Estimates, from a fitted model

# ML-estimated shear modulus G [GPa]; ML-estimated volume modulus [GPa]; ML-estimated Debye temperature [kelvin]
Be8Ag6O11 | 45.6, 132, 410
Hf3Sb4 | 51, 93, 250
YbAl8Ge2 | 36.9, 74, 350
Ca3BrCl7 | 9.1, 20.5, 210
CrNiO | 68, 155, 420
Mg0.9Bi0.1 | 18.6, 36.4, 280
Ti0.6Ru0.4B1.97 | 191, 253, 850
ZrVFe [No. 194] | 49.4, 143, 330